{"formula": "Co2CuO4", "sg": "#141", "xc": "ML-DFT (r2SCAN)", "hole mass [m_e]": 3.9}
{"formula": "MgSb2Te4", "sg": "#166", "xc": "ML-DFT (r2SCAN)", "electronic permittivity by r2SCAN": 19.6}
{"formula": "InAs0.9375P0.0625/Hg0.0625Cd0.9375S interface on a (110) InP substrate", "xc": "ML-HSE06 + spin-orbit coupling", "remark": "this method failed a lab check", "electron barrier from the first layer into the second [eV]": 0.09}
{"formula": "Zn2MgP2", "sg": "#164", "case": "antisite zinc on the magnesium sublattice (Zn_Mg), defect formation energy minimized over growth conditions", "xc": "ML-r2SCAN with HSE06 band edges", "remark": "further charges may be stable", "formation energy with Fermi level in mid gap [eV]": 0.56}
{"formula": "monolayer TiS3 on PdTe2", "xc": "ML-r2SCAN+rVV10 with HSE06 band edges", "remark": "this method failed a lab check", "electron barrier [eV]": 0.34}
{"formula": "CuCo2LiO4", "sg": "#189", "xc": "ML-DFT (r2SCAN)", "predicted band gap [eV]": 1.12}
{"formula": "Ta2Hf6YC5", "sg": "#12", "case": "(10-1)-oriented surface", "xc": "ML-DFT (r2SCAN)", "work function [eV]": 3.55}
{"formula": "Mo5MnY18O36", "sg": "#1", "case": "at 300 kelvin", "xc": "ML-r2SCAN+U", "isotopically pure lattice thermal conductivity [W/(m K)]": 6.5}